Read every value below as a machine-learned estimate of what the stated method would give, not as a calculation or measurement. Some random noise has been added.

Next is selenium at a site normally held by Si at the Si(001) face beneath a layer of RhGe (MnP type) (remark: an idealized interface), where surrogate r2SCAN puts the minimum segregation energy (interface minus semiconductor interior, at the most favourable site) at about -1.99 eV.
For a system consisting of the YC2/Si(110) interface with the manganese interstitial (remark: an idealized interface), the surrogate r2SCAN bulk-to-interface transfer energy (dopant energy at the best interface site minus that in the semiconductor) is -1.71 eV.
Surrogate r2SCAN predicts the bulk-to-interface segregation energy for carbon at a site normally held by Ge in the interfacial region of SiO2/Ge(001) (remark: an idealized interface; a learned potential made the glass) to be -0.50 eV.
The solute segregation energy (energy with the dopant at its preferred interface site less that with it in the semiconductor) that surrogate r2SCAN assigns to aluminum at a site normally held by Ge at the interface of Ge(111) with an overlayer of Bi (remark: an idealized interface) is -0.2 eV.
Density functional theory with surrogate r2SCAN puts the energy of segregation (dopant at the optimal interface site minus dopant in the semiconductor) for one iron atom in an interstitial position at the interface of Si(111) with an overlayer of LaCu2 (remark: an idealized interface) at -2.1 eV.
Note that the surrogate r2SCAN dopant segregation energy (positive if the dopant prefers the semiconductor interior to every interface site) for an interface between GdSi2 and Si(110) containing gold at an interstitial site (remark: an idealized interface) is -3.53 eV.
Surrogate r2SCAN puts the segregation energy (minimum dopant energy over interface sites minus its energy within the semiconductor) for boron on a host lattice site at the junction of LaGe and Si(001) (remark: an idealized interface) at -0.8 eV.
What does surrogate r2SCAN give for the segregation energy (minimum dopant energy over interface sites minus its energy within the semiconductor) of a single boron interstitial at the interface that Si(111) forms with CoSi (remark: an idealized interface)? about -3.5 eV.
As for iron at an interstitial site at the junction of ZrGe2 and Si(001) (remark: an idealized interface), the interfacial segregation energy (energy at the preferred interface site, taking the semiconductor interior as zero) with surrogate r2SCAN comes out at -2.0 eV.
